Within ML-r2SCAN+rVV10 with HSE06 band edges, substitutional C in Te (space group R-3, rhombohedral) (at the defect's most favorable μ limit) (remark: further charges may be stable) is found to have a defect formation enthalpy with the Fermi energy at midgap of 3.86 eV.
Within ML-hybrid DFT (HSE06), Be3HoRhO6 (space group Cc) is found to have an ε_inf of 4.09.
Within ML-r2SCAN with hybrid band edges, a-Ti0.8B0.2Se1.9/4H-SiC (remark: a learned potential made the glass; this method failed a lab check) is found to have a ΔEc (Ti0.8B0.2Se1.9 relative to 4H-SiC) of 0.25 eV.
Within ML-r2SCAN+rVV10, low-temperature rhombohedral Mo4GaS8 (remark: without LO-TO splitting) is found to have a top zone-centre optical mode of 467 cm^-1.
The (0001) surface of Cr3VO6 (space group R-3) was studied in ML-DFT (r2SCAN), where its valence band maximum below the vacuum level equals 3.92 eV.
Within ML-r2SCAN+U, Eu2MnCrTe2O12 (space group P-1) (remark: without LO-TO splitting) is found to have a top zone-centre optical mode of 729 cm^-1.
MnTiY6 (space group Immm, orthorhombic) was studied in ML-DFT (r2SCAN), where its shear modulus equals 26.5 GPa.
the (101) IrHoSi3 surface (space group I4mm, tetragonal) was studied in ML-DFT (r2SCAN), where its surface energy equals 1.42 J m⁻².
ScCuI4 (space group C2/m, monoclinic) was studied in ML-r2SCAN+D4, where its predicted bandgap equals 1.08 eV.
A neutral Fe vacancy in V2FeSnSe4 (space group I-42m) (Fe-rich) was studied in ML-DFT (r2SCAN), where its formation energy equals 0.14 eV.
Tl3YS6 (space group P21/m, monoclinic) was studied in ML-DFT (r2SCAN) (remark: without LO-TO splitting), where its top zone-centre optical mode equals 347 cm^-1.
Within ML-DFT (r2SCAN), the (11-22) surface of Li2Ta3S6 (space group P63/mcm) is found to have a work function Φ of 4.41 eV.
monolayer ZrNCl on PtTe was studied in ML-r2SCAN+rVV10 with HSE06 band edges (remark: this method failed a lab check), where its n-type Schottky barrier equals 0.29 eV.
Within ML-r2SCAN+rVV10 with HSE06 band edges, Imm2 Cu2SnTe3(010) on F-43m ZnSe(110) (remark: this method failed a lab check) is found to have an n-type Schottky barrier of 1.02 eV.
Within ML-r2SCAN+rVV10 with HSE06 band edges, Zn(0001) on Li3PO4(010) (lithiophosphate structure) is found to have an n-type Schottky barrier of 4.28 eV.
beryllium telluride (110) on top of potassium chloride (100) was studied in ML-r2SCAN+rVV10 with HSE06 band edges, where its valence band offset Ev(BeTe) − Ev(KCl) equals 2.72 eV.